| compound | symmetry | functional | crystal binding energy relative to isolated atoms [eV per atom] |
|---|---|---|---|
| IrInSn | #216 | ML-DFT-r2SCAN | 4.6 |
| Zr3Ge2Mo2 | #12 | ML-DFT-r2SCAN | 5.7 |
| TlCdCl2F | #11 | ML-r2SCAN+rVV10 | 3.1 |
| TiTa6Cr2 | #12 | ML-DFT-r2SCAN | 6.6 |